According to ML-r²SCAN+rVV10, BaAsTe3 in P21/c, No. 14 has an estimated hydrostatic deformation potential of the lowest direct gap (dE/d ln V) of 1.2 eV.